Formula & Symmetry & Theory & Transverse sound velocity [km s⁻¹] \\
\hline
LaPt3Y & Cmcm, no. 63 & ML-r2SCAN meta-GGA & 1.6 \\
C9CoPZr12 & P-3, no. 147 & ML-r2SCAN meta-GGA & 4.3 \\
As4BaCo2O14 & P-1, no. 2 & ML-r2SCAN+U & 2.9 \\
CrCuRh4V2 & P4/mmm, no. 123 & ML-r2SCAN meta-GGA & 3.0 \\
Pd4Si12U & Im-3, no. 204 & ML-r2SCAN meta-GGA & 1.8 \\
IrSn3Zr5 & P6_3/mcm, no. 193 & ML-r2SCAN meta-GGA & 2.6 \\
Sc5SbSe5 & C2/m & ML-r2SCAN meta-GGA & 3.1 \\
O12Te3Y2 & R-3c, no. 167 & ML-r2SCAN meta-GGA & 3.0 \\
Hf4PSb8Sc4Ti7 & P-42m, no. 111 & ML-r2SCAN meta-GGA & 2.7 \\
V5Al4 & I4/mmm & ML-r2SCAN meta-GGA & 4.2 \\
FeHf4Te & C2/c, no. 15 & ML-r2SCAN meta-GGA & 1.9 \\
Ca4Hf3O8Zr & R-3m, no. 166 & ML-r2SCAN meta-GGA & 3.9 \\
AsAu2Zn & P2_1/m, no. 11 & ML-r2SCAN meta-GGA & 1.3 \\
Ge20Sc3Y9 & Pmm2, no. 25 & ML-r2SCAN meta-GGA & 3.0 \\
CoIr2Sc3 & Cmmm, no. 65 & ML-r2SCAN meta-GGA & 2.7 \\
IrVS2 & P63/mmc & ML-r2SCAN meta-GGA & 3.2 \\